Estimated by a model fitted to DFT

Compound  Theory  Remark  Result
Pd2Si(0001) (Fe2P type) covered by Mo(110)  surrogate r2SCAN+rVV10  this method has passed no lab check, and failed one on pairs that react  work of separation (WoS) 3.87 J m⁻²
P63/mmc Ti2InN(0001) on Pm-3n Nb3Sn(111)  surrogate r2SCAN+rVV10  -  work of interfacial separation 3.89 J m⁻²
RhTe(10-10) on HoRh(110)  surrogate r2SCAN+rVV10  -  work of interfacial separation 2.23 J m⁻²
WC(10-11) on LaZn5(10-10)  surrogate r2SCAN+rVV10  -  work of interfacial separation 3.31 J m⁻²
P63/mmc Co(10-10) on Pnma SrCaSi(001)  surrogate r2SCAN+rVV10  this method failed a lab check: work of separation  work of interfacial separation 2.25 J m⁻²
P4/mmm FePt(100) on Fm-3m Li2Se(111)  surrogate r2SCAN+rVV10  this method failed a lab check: work of separation  work of interfacial separation 1.53 J m⁻²
Pd4S(100) on rhombohedral BaTiO3(11-20)  surrogate r2SCAN+rVV10  this method failed a lab check: work of separation  work of interfacial separation 1.21 J m⁻²
Fm-3m DyH2(110) on Pm-3m CoAl(100)  surrogate r2SCAN+rVV10  -  work of interfacial separation 2.97 J m⁻²
Imma Zn2SnO4(100) [spinel (110)] on Fm-3m PbSe(110)  surrogate r2SCAN+rVV10  -  work of interfacial separation 1.22 J m⁻²
Ba4As2O(001) on ZnSe(100)  surrogate r2SCAN+rVV10  -  work of interfacial separation 1.07 J m⁻²
AgCoO2(10-10) on CoO(100)  surrogate r2SCAN+rVV10  -  work of interfacial separation 1.22 J m⁻²
Pm-3n Nb3Ge(100) on R-3m KPrO2(10-14)  surrogate r2SCAN+rVV10  this method failed a lab check: work of separation  work of interfacial separation 1.26 J m⁻²
Al-terminated Ta2AlC(0001) (211 MAX type) covered by Fe(110)  surrogate r2SCAN+rVV10  this method has passed no lab check, and failed one on pairs that react  work of separation (WoS) 3.74 J m⁻²
Pnma SrRuO3(100) on P63/mmc La(0001)  surrogate r2SCAN+rVV10  -  work of interfacial separation 3.86 J m⁻²
Pnma Sb2Se3(100) on F-43m InSb(110)  surrogate r2SCAN+rVV10  -  work of interfacial separation 0.24 J m⁻²
V3S(110) on ScN(100)  surrogate r2SCAN+rVV10  this method failed a lab check: work of separation  work of interfacial separation 3.11 J m⁻²
RbTbS2(10-14) on ZnSnSb2(110)  surrogate r2SCAN+rVV10  -  work of interfacial separation 0.46 J m⁻²
P63/mmc Co(10-10) on Fm-3m TmN(100)  surrogate r2SCAN+rVV10  this method failed a lab check: work of separation  work of interfacial separation 2.26 J m⁻²
Hf5Si3(10-10) on ScGe2(021)  surrogate r2SCAN+rVV10  -  work of interfacial separation 3.31 J m⁻²
CoB(001) on MgBe2N2(0001)  surrogate r2SCAN+rVV10  this method failed a lab check: work of separation  work of interfacial separation 2.49 J m⁻²
MoP(10-10) on Ba2ZnN2(001)  surrogate r2SCAN+rVV10  this method failed a lab check: work of separation  work of interfacial separation 1.23 J m⁻²
tetragonal MoO2(001) on CsPbF3(100)  surrogate r2SCAN+rVV10  this method failed a lab check: work of separation  work of interfacial separation 1.27 J m⁻²
TmIn3(110) on ZrS3(001)  surrogate r2SCAN+rVV10  this method failed a lab check: work of separation  work of interfacial separation 1.43 J m⁻²
PtSi(011) on Ti3AlC2(0001)  surrogate r2SCAN+rVV10  -  work of interfacial separation 4.02 J m⁻²
TiB(001) on YGe3(010)  surrogate r2SCAN+rVV10  -  work of interfacial separation 3.55 J m⁻²
P42/n Hf3Ge(110) on P4/mmm MnIr(112)  surrogate r2SCAN+rVV10  -  work of interfacial separation 4.58 J m⁻²
V(111) on cubic HfO2(111)  surrogate r2SCAN+rVV10  this method failed a lab check: work of separation  work of interfacial separation 2.07 J m⁻²
YNi2(111) on tetragonal MoO2(101)  surrogate r2SCAN+rVV10  -  work of interfacial separation 3.15 J m⁻²
Ni3Se2(11-20) on HoRh(100)  surrogate r2SCAN+rVV10  -  work of interfacial separation 3.42 J m⁻²
Ru(10-10) on Lu(10-11)  surrogate r2SCAN+rVV10  -  work of interfacial separation 4.59 J m⁻²
tetragonal YSi2(101) on CdTe(110)  surrogate r2SCAN+rVV10  this method failed a lab check: work of separation  work of interfacial separation 1.06 J m⁻²
Pbam Ti9Se2(100) on Fm-3m Cs2PbCl6(110)  surrogate r2SCAN+rVV10  this method failed a lab check: work of separation  work of interfacial separation 2.55 J m⁻²